A fitted model's guesses for materials that may not exist:

Q: What does ML-r2SCAN meta-GGA give for the interface between largely disordered Ru3Sr and amorphous Al2O3 (remark: a learned potential made the glass)?
A: The unrelaxed interfacial separation energy per unit area is 3.1 J m-2.

Task: estimate the ML-r2SCAN meta-GGA result for the interface between CoPb and amorphous HfO2 (remark: a learned potential made the glass).
Answer: unrelaxed interfacial separation energy per unit area 0.2 J m-2

Task: estimate the ML-r2SCAN meta-GGA result for the interface between Be3Pt and amorphous HfSiO4 (remark: a learned potential made the glass).
Answer: unrelaxed interfacial separation energy per unit area 2.4 J m-2

Q: What does ML-r2SCAN meta-GGA give for Os3Sn on amorphous Al2O3 with 2 O/nm² between them (remark: a learned potential made the glass)?
A: The unrelaxed interfacial separation energy per unit area is 1.2 J m-2.

Q: What does ML-r2SCAN meta-GGA give for crystalline TaTc on amorphous Al2O3 with 7 O/nm² between them (remark: a learned potential made the glass)?
A: The unrelaxed interfacial separation energy per unit area is 2.1 J m-2.

Q: What does ML-r2SCAN meta-GGA give for the interface between Ta3Al and amorphous ZrO2 (remark: a learned potential made the glass)?
A: The unrelaxed interfacial separation energy per unit area is 2.9 J m-2.

Q: What does ML-r2SCAN meta-GGA give for the interface between Ir3Ti and amorphous HfO2, with 7 interfacial O atoms per nm² (remark: a learned potential made the glass)?
A: The unrelaxed interfacial separation energy per unit area is 3.4 J m-2.

Task: estimate the ML-r2SCAN meta-GGA result for the interface between crystalline Zr3HfC4 and amorphous Al2O3, with 4.5 interfacial O atoms per nm² (remark: a learned potential made the glass).
Answer: unrelaxed interfacial separation energy per unit area 2.6 J m-2

Task: estimate the ML-r2SCAN meta-GGA result for the interface between V3Hf and amorphous Al2O3 (remark: a learned potential made the glass).
Answer: unrelaxed interfacial separation energy per unit area 3.5 J m-2

Task: estimate the ML-r2SCAN meta-GGA result for the interface between crystalline Ag3Ba and amorphous ZrO2, with 2 interfacial O atoms per nm² (remark: a learned potential made the glass).
Answer: unrelaxed interfacial separation energy per unit area 2.3 J m-2

Q: What does ML-r2SCAN meta-GGA give for the interface between TaCu and amorphous ZrO2 (remark: a learned potential made the glass)?
A: The unrelaxed interfacial separation energy per unit area is 2.2 J m-2.

Q: What does ML-r2SCAN meta-GGA give for HfV on amorphous ZrO2 with 4.5 O/nm² between them (remark: a learned potential made the glass)?
A: The unrelaxed interfacial separation energy per unit area is 3.9 J m-2.

Task: estimate the ML-r2SCAN meta-GGA result for the interface between crystalline RuTi and amorphous ZrO2, with 2 interfacial O atoms per nm² (remark: a learned potential made the glass).
Answer: unrelaxed interfacial separation energy per unit area 4.1 J m-2

Q: What does ML-r2SCAN meta-GGA give for the interface between Fe3Sn and amorphous ZrO2, with 7 interfacial O atoms per nm² (remark: a learned potential made the glass)?
A: The unrelaxed interfacial separation energy per unit area is 2.1 J m-2.

Task: estimate the ML-r2SCAN meta-GGA result for the interface between La3Au and amorphous Al2O3 (remark: a learned potential made the glass).
Answer: unrelaxed interfacial separation energy per unit area 3.1 J m-2

Task: estimate the ML-r2SCAN meta-GGA result for the interface between crystalline TaZrC2 and amorphous HfO2, with 7 interfacial O atoms per nm² (remark: a learned potential made the glass).
Answer: unrelaxed interfacial separation energy per unit area 2.4 J m-2

Task: estimate the ML-r2SCAN meta-GGA result for the interface between HfTi and amorphous Al2O3, with 7 interfacial O atoms per nm² (remark: a learned potential made the glass).
Answer: unrelaxed interfacial separation energy per unit area 2.5 J m-2

Q: What does ML-r2SCAN meta-GGA give for the interface between crystalline Ir3Sc and amorphous HfSiO4, with 7 interfacial O atoms per nm² (remark: a learned potential made the glass)?
A: The unrelaxed interfacial separation energy per unit area is 2.3 J m-2.

Task: estimate the ML-r2SCAN meta-GGA result for the interface between AlPt and amorphous Al2O3 (remark: a learned potential made the glass).
Answer: unrelaxed interfacial separation energy per unit area 1.8 J m-2

Task: estimate the ML-r2SCAN meta-GGA result for the interface between crystalline Ta3NbC4 and amorphous HfO2 (remark: a learned potential made the glass).
Answer: unrelaxed interfacial separation energy per unit area 1.9 J m-2

Task: estimate the ML-r2SCAN meta-GGA result for Al3Lu on amorphous HfO2 (remark: a learned potential made the glass).
Answer: unrelaxed interfacial separation energy per unit area 2.3 J m-2

Q: What does ML-r2SCAN meta-GGA give for the interface between Mg3Ru and amorphous HfO2, with 4.5 interfacial O atoms per nm² (remark: a learned potential made the glass)?
A: The unrelaxed interfacial separation energy per unit area is 3.3 J m-2.

Q: What does ML-r2SCAN meta-GGA give for the interface between largely disordered Ir3W and amorphous HfSiO4, with 4.5 interfacial O atoms per nm² (remark: a learned potential made the glass)?
A: The unrelaxed interfacial separation energy per unit area is 1.3 J m-2.

Task: estimate the ML-r2SCAN meta-GGA result for the interface between SbCo and amorphous HfO2, with 7 interfacial O atoms per nm² (remark: a learned potential made the glass).
Answer: unrelaxed interfacial separation energy per unit area 2.0 J m-2

Q: What does ML-r2SCAN meta-GGA give for the interface between crystalline Cu and amorphous ZrO2 (remark: a learned potential made the glass)?
A: The unrelaxed interfacial separation energy per unit area is 0.8 J m-2.

Q: What does ML-r2SCAN meta-GGA give for crystalline HfCaN2 on amorphous Al2O3 (remark: a learned potential made the glass)?
A: The unrelaxed interfacial separation energy per unit area is 1.9 J m-2.

Task: estimate the ML-r2SCAN meta-GGA result for the interface between Sb3Al and amorphous HfO2, with 7 interfacial O atoms per nm² (remark: a learned potential made the glass).
Answer: unrelaxed interfacial separation energy per unit area 3.2 J m-2

Task: estimate the ML-r2SCAN meta-GGA result for the interface between CoHf and amorphous HfSiO4 (remark: a learned potential made the glass).
Answer: unrelaxed interfacial separation energy per unit area 2.4 J m-2

Q: What does ML-r2SCAN meta-GGA give for the interface between crystalline Mo3WC4 and amorphous Al2O3 (remark: a learned potential made the glass)?
A: The unrelaxed interfacial separation energy per unit area is 0.9 J m-2.

Q: What does ML-r2SCAN meta-GGA give for the interface between MoTa and amorphous Al2O3, with 2 interfacial O atoms per nm² (remark: a learned potential made the glass)?
A: The unrelaxed interfacial separation energy per unit area is 2.4 J m-2.

Task: estimate the ML-r2SCAN meta-GGA result for the interface between crystalline W3ZrN4 and amorphous ZrO2 (remark: a learned potential made the glass).
Answer: unrelaxed interfacial separation energy per unit area 1.6 J m-2

Q: What does ML-r2SCAN meta-GGA give for the interface between crystalline WYN2 and amorphous ZrO2 (remark: a learned potential made the glass)?
A: The unrelaxed interfacial separation energy per unit area is 2.6 J m-2.